# ML estimates for materials that may not exist (not first-principles results)

Task: estimate the ML-r2SCAN+rVV10 result for amorphous B69Mg31 oxide (remark: a learned potential made the glass).
Answer: energy of formation -2.7 eV per atom

Task: estimate the ML-DFT (r2SCAN) result for amorphous Zr43N45Ta6W6 (remark: a learned potential made the glass).
Answer: energy of formation -1.3 eV per atom

Q: What does ML-r2SCAN+rVV10 give for melt-quenched amorphous (SiO₂)₀.₉₅₈(In₂O₃)₀.₀₄₂ (remark: a learned potential made the glass)?
A: The energy of formation is -2.9 eV per atom.

Q: What does ML-r2SCAN+rVV10 give for melt-quenched amorphous (SnO₂)₀.₇₅(In₂O₃)₀.₁₈₈(Ta₂O₅)₀.₀₆₃ (remark: a learned potential made the glass)?
A: The energy of formation is -1.9 eV per atom.

Q: What does ML-r2SCAN+rVV10 give for amorphous Al51Si44P5 oxide (remark: a learned potential made the glass)?
A: The energy of formation is -3.0 eV per atom.

Task: estimate the ML-r2SCAN+rVV10 result for melt-quenched amorphous (SrO)₀.₅₉₂(La₂O₃)₀.₂₅(Ga₂O₃)₀.₀₆₆(HfO₂)₀.₀₉₂ (remark: a learned potential made the glass).
Answer: energy of formation -3.2 eV per atom

Task: estimate the ML-r2SCAN+rVV10 result for melt-quenched amorphous Ge₄Sb₂₀S₇₆ (at.%) (remark: a learned potential made the glass).
Answer: energy of formation -0.1 eV per atom

Q: What does ML-r2SCAN+rVV10 give for melt-quenched amorphous Si₀.₈₆Hf₀.₁₄O₀.₈N₀.₈ (remark: a learned potential made the glass)?
A: The energy of formation is -2.0 eV per atom.